# Output of a DFT surrogate for possibly hypothetical materials

crystal, symmetry, theory, surface energy γ [J/m2]
BiSrBaSbO6(2-1-16), R3, ML-DFT (r2SCAN), 0.85